Please note that all values here are machine-learned estimates of the indicated method's results, not actual calculations or measurements. Some random noise has been added.

The predicted binding energy (neutral defects, positive if bound) for B on Ge's site next to Ru on Ge's site in diamond-cubic Ge (Fd-3m), using ML-estimated hybrid DFT (HSE06), is 0.1 eV.
Property: pairing energy (neutral defects, positive means attraction); system: Mg on Si's site next to Ta on Si's site in zinc-blende SiGe (F-43m, an ordered alloy); ML-estimated hybrid DFT (HSE06) value: about 1.4 eV.
This section concerns interstitial Zr attached to a single In2V defect in diamond cubic Si, whose trapping energy (energy released when the neutral cluster binds one more neutral interstitial) in ML-estimated hybrid DFT (HSE06) is about 2.0 eV.
Within the ML-estimated hybrid DFT (HSE06) approximation, the binding energy (positive if they attract) (between neutral defects) for Ta substituting for Si complexed with Ni substituting for Ge in zinc-blende Si0.5Ge0.5 (F-43m, cubic, chemically ordered alloy) takes the value about 2.4 eV.
Method: ML-estimated hybrid DFT (HSE06); property: pair binding energy for neutral pair from neutral constituents (positive if bound); structure: a tin-for-germanium substitution paired with an yttrium-for-germanium substitution in zinc blende SiGe (an ordered alloy); value: 0.21 eV.
Within ML-estimated hybrid DFT (HSE06), the complex binding energy for neutral pair from neutral constituents (energy released on pairing) for the Ni_i–Cu_Ge pair in α-Ge comes to 1.70 eV.
Method: ML-estimated hybrid DFT (HSE06); property: total neutral-cluster binding energy; structure: the Sb2Zn2V complex in diamond cubic Si; value: 7.67 eV.
[ML-estimated hybrid DFT (HSE06)] The binding energy (positive if they attract) (between neutral defects) for Na on Si's site next to Sc on Si's site in diamond cubic Si (Fd-3m) is about 2.4 eV.
The ML-estimated hybrid DFT (HSE06) value of the binding energy (positive if they attract) (between neutral defects) for La on Ge's site next to interstitial Pd in diamond-cubic Ge (Fd-3m) is about 1.8 eV.
In ML-estimated hybrid DFT (HSE06), the sequential binding energy (energy with which the preformed neutral cluster holds one further neutral interstitial) associated with the defect in diamond cubic silicon made by adding the Al_i defect to a cluster of three Be substituted next to a vacancy is 3.5 eV.
According to ML-estimated hybrid DFT (HSE06), the interstitial trapping energy for interstitial B held at a dopant-vacancy complex of composition S3V in diamond-cubic Ge (Fd-3m) (remark: all defects neutral) equals 1.9 eV.
For interstitial Hf trapped by a dopant-vacancy complex of composition B4V in Si, the incremental binding energy (separate cluster and interstitial minus the combined complex, all neutral) expected from ML-estimated hybrid DFT (HSE06) is 4.7 eV.
For Re on Si's site next to interstitial Ta in diamond cubic Si (Fd-3m), the binding energy (positive if they attract) (between neutral defects) at the ML-estimated hybrid DFT (HSE06) level of theory is 2.3 eV.
ML-estimated hybrid DFT (HSE06) binding energy (positive if they attract) (between neutral defects) for the complex formed by a chromium interstitial and a gallium substitutional (Cr_i–Ga_Ge) in Ge: 1.5 eV.
